{"formula": "Li-terminated LiAlO2 (101) (γ-LiAlO2 structure) covered by TiAl (101)", "xc": "ML-r2SCAN+rVV10 with HSE06 band edges", "electron barrier height [eV]": 1.84}
{"formula": "AlN (11−20) (wurtzite structure) covered by Os (0001)", "xc": "ML-r2SCAN+rVV10 with HSE06 band edges", "electron barrier height [eV]": 3.16}
{"formula": "LiTaO3 (10−10) (lithium niobate structure) covered by Mg (0001)", "xc": "ML-r2SCAN+rVV10 with HSE06 band edges", "electron barrier height [eV]": 0.51}
{"formula": "AlF3 (10−10) (rhombohedral trifluoride structure) covered by Cu (001)", "xc": "ML-r2SCAN+rVV10 with HSE06 band edges", "electron barrier height [eV]": 2.31}
{"formula": "Sn-terminated CaSnO3 (010) (orthorhombic perovskite structure) covered by Mg (0001)", "xc": "ML-r2SCAN+rVV10 with HSE06 band edges", "electron barrier height [eV]": 0.34}
{"formula": "Ti-terminated PbTiO3 (100) (tetragonal perovskite structure) covered by CuPd (110)", "xc": "ML-r2SCAN+rVV10 with HSE06 band edges", "electron barrier height [eV]": 1.11}
{"formula": "YAlO3 (100) (orthorhombic perovskite structure) covered by Ni (001)", "xc": "ML-r2SCAN+rVV10 with HSE06 band edges", "electron barrier height [eV]": 3.29}
{"formula": "Ca-terminated CaSnO3 (010) (orthorhombic perovskite structure) covered by Rh (111)", "xc": "ML-r2SCAN+rVV10 with HSE06 band edges", "electron barrier height [eV]": 0.89}
{"formula": "Si-terminated La2SiO5 (010) (X1 oxyorthosilicate structure) covered by Cu (111)", "xc": "ML-r2SCAN+rVV10 with HSE06 band edges", "electron barrier height [eV]": 2.31}
{"formula": "ZrO2 (001) (tetragonal zirconia structure) covered by Rh (111)", "xc": "ML-r2SCAN+rVV10 with HSE06 band edges", "electron barrier height [eV]": 1.78}
{"formula": "LiGaO2 (100) (β-NaFeO2 structure) covered by Rh (001)", "xc": "ML-r2SCAN+rVV10 with HSE06 band edges", "electron barrier height [eV]": 1.98}
{"formula": "CuPd(110) on Nb2O5(111) (B-type pentoxide structure)", "xc": "ML-r2SCAN+rVV10 with HSE06 band edges", "electron barrier height [eV]": 0.74}
{"formula": "In(101) on B2O3(01−11) (trigonal boria structure)", "xc": "ML-r2SCAN+rVV10 with HSE06 band edges", "electron barrier height [eV]": 2.67}
{"formula": "ZnF2 (110) (rutile structure) covered by Al3Sc (111)", "xc": "ML-r2SCAN+rVV10 with HSE06 band edges", "electron barrier height [eV]": 1.02}
{"formula": "BiOCl (001) (matlockite structure) covered by Ir (001)", "xc": "ML-r2SCAN+rVV10 with HSE06 band edges", "electron barrier height [eV]": 0.18}
{"formula": "In2O3 (0001) (corundum structure) covered by Ga (010)", "xc": "ML-r2SCAN+rVV10 with HSE06 band edges", "electron barrier height [eV]": -0.58}
{"formula": "LaOBr (001) (matlockite structure) covered by Ca (111)", "xc": "ML-r2SCAN+rVV10 with HSE06 band edges", "electron barrier height [eV]": 0.50}
{"formula": "Sr-terminated SrHfO3 (010) (orthorhombic perovskite structure) covered by Bi (0001)", "xc": "ML-r2SCAN+rVV10 with HSE06 band edges", "electron barrier height [eV]": 3.57}
{"formula": "SrO-terminated SrTiO3 (001) (cubic perovskite structure) covered by Sb (0001)", "xc": "ML-r2SCAN+rVV10 with HSE06 band edges", "electron barrier height [eV]": 2.34}
{"formula": "PbWO4 (001) (scheelite structure) covered by In (101)", "xc": "ML-r2SCAN+rVV10 with HSE06 band edges", "electron barrier height [eV]": 0.95}
{"formula": "Ni(001) on CaCO3(10−14) (calcite structure)", "xc": "ML-r2SCAN+rVV10 with HSE06 band edges", "electron barrier height [eV]": 3.57}
{"formula": "CuPd(110) on K-ended KMgF3(001) (cubic perovskite structure)", "xc": "ML-r2SCAN+rVV10 with HSE06 band edges", "electron barrier height [eV]": 5.57}
{"formula": "MgTiO3 (0001) (ilmenite structure) covered by Ir (001)", "xc": "ML-r2SCAN+rVV10 with HSE06 band edges", "electron barrier height [eV]": 2.65}
{"formula": "LaAlO3 (10−14) (rhombohedral perovskite structure) covered by Ni (001)", "xc": "ML-r2SCAN+rVV10 with HSE06 band edges", "electron barrier height [eV]": 1.62}